None of the values below was calculated or measured; each is a machine-learned estimate of what the named method would yield. Some random noise has been added.

The ML-predicted r²SCAN minimum segregation energy (interface minus semiconductor interior, at the most favourable site) for an interface between a-Ti₀.₆Zn₀.₄O₁.₆ and SiGe(100) containing the tin-on-Si substitution (remark: an idealized interface; a learned potential made the glass) is about 0.19 eV.
Entry for the Na/Si(110) heterointerface hosting interstitial tungsten (remark: an idealized interface): ML-predicted r²SCAN dopant segregation energy (best interface site relative to the semiconductor interior, negative if the interface is preferred) = -1.64 eV.
Note that the ML-predicted r²SCAN segregation energy (minimum dopant energy over interface sites minus its energy within the semiconductor) for an interface between Sb and Si(110) containing selenium occupying one Si site (remark: an idealized interface) is -1.6 eV.
Note that the ML-predicted r²SCAN segregation energy (final minus initial energy as the dopant leaves the semiconductor interior for the best interface site) for an extra sodium atom between lattice sites placed at the AuAl₂-on-Si(100) interface (remark: an idealized interface) is about -0.5 eV.
For an extra hydrogen atom between lattice sites at the interface of Si(110) with an overlayer of IrSi (remark: an idealized interface), the ML-predicted r²SCAN bulk-to-interface segregation energy is about -1.47 eV.
In the case of the tellurium-on-Si substitution at the interface that Si(111) forms with W (remark: an idealized interface), the segregation energy (minimum dopant energy over interface sites minus its energy within the semiconductor) from ML-predicted r²SCAN is about -1.68 eV.
According to ML-predicted r²SCAN, the segregation energy for an interface between WNi₄ and Si(110) containing a single manganese interstitial (remark: an idealized interface) equals -1.9 eV.
In this work, the segregation energy for an interstitial boron atom at the interface between Ti₂Cu₃ (relaxed from COD 1525232) and Ge(100) (remark: an idealized interface) at the ML-predicted r²SCAN level is -3.45 eV.
For a system consisting of interstitial hydrogen at the boundary between Ge(100) and a film of NiSi (remark: an idealized interface), the ML-predicted r²SCAN dopant segregation energy is -1.19 eV.
[ML-predicted r²SCAN] The minimum segregation energy (interface minus semiconductor interior, at the most favourable site) for the copper interstitial at the interface of HfC on SiGe(100) (remark: an idealized interface) is -1.6 eV.
In this work, the segregation energy per dopant atom for nickel at an interstitial site at the Cd/Ge(100) interface (remark: an idealized interface) at the ML-predicted r²SCAN level is -1.5 eV.
At the ML-predicted r²SCAN level, the interface segregation energy (referenced to the dopant inside the semiconductor, negative if the best interface site attracts it) for substitutional tin on the Si site in the interfacial region of V₃Ge (relaxed from COD 1538974)/SiGe(110) (remark: an idealized interface) is about -0.22 eV.
With ML-predicted r²SCAN, the minimum segregation energy (interface minus semiconductor interior, at the most favourable site) for titanium at an interstitial site at the boundary between Si(111) and a film of ScNiSi (relaxed from COD 1523283) (remark: an idealized interface) is -0.1 eV.
With exchange and correlation described by ML-predicted r²SCAN, the energy of segregation (dopant at the optimal interface site minus dopant in the semiconductor) for an extra sulfur atom between lattice sites placed at the Ta-on-Si(110) interface (remark: an idealized interface) is -2.8 eV.
Entry for interstitial chromium at the interface between Ni₂Si and SiGe(100) (remark: an idealized interface): ML-predicted r²SCAN segregation energy per atom (most stable interface position minus a position inside the semiconductor) = -1.77 eV.
According to ML-predicted r²SCAN, the interface segregation energy for the TiN/Si(110) heterointerface hosting one tin atom in place of a host Si atom (remark: an idealized interface) equals -0.42 eV.
